Crystal  Symmetry  System  Theory  Remark  Result
SrCuSbOSe2  P21/m  As on Se's site, in the growth that favours it most  ML-r2SCAN with HSE06 band edges  further charges may be stable  formation energy with Fermi level in mid gap 0.79 eV
Rb2KYF6  P21/c  -  ML-r2SCAN  -  electronic permittivity 1.99
Zr-terminated Zr₂SnC(0001) covered by TiAl(101)  -  -  ML-r2SCAN+rVV10  this method failed a lab check  work of separation 3.72 J/m²
C₄H₈N₄  P2₁/c  -  ML-r2SCAN  -  predicted band gap 4.83 eV
SrMg₁₁Al  C2/m  (100) facet  ML-RPBE  -  adsorption energy of H by RPBE -0.26 eV
CaMg₃Al₈  P3m1  -  ML-r2SCAN  -  plasma frequency 5.57 eV
Sr₂Tm₂Sn₂S₉  Amm2  (010) facet  ML-r2SCAN  -  surface energy 0.53 J/m²
LiMgRhSb  F-43m  (100) surface  ML-r2SCAN+rVV10  -  work function 3.61 eV
BaSn₂O₃  C2/c  Sn(Ba) center, at the allowed chemical potentials that minimize its formation energy  ML-r2SCAN with HSE06 band edges  further charges may be stable  formation energy with Fermi level in mid gap 0.70 eV
Ti5Co4Ag  P4/mmm  -  ML-r2SCAN  -  plasma frequency 3.29 eV
CaLaMg₃CoNi  P2/m  -  ML-r2SCAN  -  bulk modulus 41.2 GPa
LaCd₃N₃  Pc  -  ML-r2SCAN  -  predicted band gap 0.31 eV
Ba₈Si₂AgBi₈Au₂  Pmma  -  ML-r2SCAN  -  shear modulus 19.2 GPa
AgIn₅Te₄Se₄  Cm  Ag(Te) center, at the allowed chemical potentials that minimize its formation energy  ML-r2SCAN with HSE06 band edges  further charges may be stable  formation energy with Fermi level in mid gap 1.27 eV
Dy₃AlS₂  Immm  (100) facet  ML-r2SCAN+rVV10  -  work function 3.42 eV
IrAg₃  R-3m  (01-15) facet  ML-r2SCAN  -  work function 4.60 eV
amorphous Ge63Fe32La5 oxide  -  -  ML-r2SCAN with HSE06's shift  a learned potential made the glass; this method failed a lab check  predicted Tauc gap 4.41 eV
amorphous Zn44Ta45W11 oxide  -  -  ML-r2SCAN  a learned potential made the glass  static dielectric constant 16.1
amorphous Hf0.5Zr0.5O1.71N0.19 on GaN  -  -  ML-r2SCAN with hybrid band edges  a learned potential made the glass; this method failed a lab check  electron barrier 1.26 eV
YAuSi  Cmcm  -  ML-PBEsol  -  resistivity at 300 K 34.7 μΩ cm
HoTe(100) on top of AlInAs₂(100) [zincblende (110)]  -  -  ML-r2SCAN+rVV10 with HSE06 band edges  this method failed a lab check; 4f levels left out  electron barrier 0.55 eV
Mg₇HgTe₂S₆  P2₁  Teᵢ migration, path: the easiest  ML-HSE06 on a learned potential's paths  -  migration barrier 0.47 eV
LaScO3  R3m  -  ML-HSE06  -  electronic permittivity 4.26
Ca₇PbNb₁₆O₃₂  Cm  -  ML-HSE06  -  predicted band gap 1.60 eV